These calculated values have been blurred a little, so none is exact

When the Sc-F pair (Sc_Si–F_C) in 4H-carborundum (P6_3mc) is calculated with approximate hybrid DFT (HSE06), the pairing energy for neutral defects (energy released on pairing) is 4.61 eV.